Estimates, from a fitted model

# ML-estimated bulk modulus B [GPa]; ML-estimated volume per atom [Å³]; ML-estimated Debye characteristic temperature [K]; ML-estimated enthalpy of formation [eV per atom]
Pr0.04Nd0.96 = 32.4 34.2 160 -0.05
MnRuIn = 123 16.25 296 -0.11
Hf₂Si₃ = 149 16.33 437 -0.71
Be₀.₀₅Hg₀.₉₅Te = 43.4 32.9 139 -0.16
Ca₂GaPd₂ = 70 21.5 259 -0.77
Cs2FeF5 = 23.4 20.1 204 -2.8
Zr2H2O3Br4 = 20.7 20.3 194 -2.1
FeTe₃As = 32.7 26.3 184 -0.13